Values estimated by a neural network (not calculations).

According to ML-HSE, the (111) facet of indium digermanate (In₂Ge₂O₇) (No. 12) (from the bulk band edges) has a conduction band minimum below the vacuum level of 4.76 eV. At the ML-r²SCAN level, CoBaSb (No. 189) shows an elastic tensor component C12 of 25 GPa. According to ML-r²SCAN, PdNi3Cu2 (P-3m1) has a SOC-corrected formation energy of 0.04 eV per atom. According to ML-r²SCAN+rVV10, Ca8SrN2 (C2/m) has a worst-axis resistivity scaling figure of merit ρ0 × λ of 52 ×10⁻¹⁶ Ω m².